These calculated values have been blurred a little, so none is exact

formula  symmetry  case  theory  remark  ε(3-/4-) − E_v [eV]
o-hafnium dioxide  #29  nearest-neighbor Al_Hf–Ta_Hf pair  approximate HSE  some electrons of Al_Hf–Ta_Hf(-3) may be the host's own; some electrons of Al_Hf–Ta_Hf(-4) may be the host's own; Al_Hf–Ta_Hf(-4) may not be converged  5.31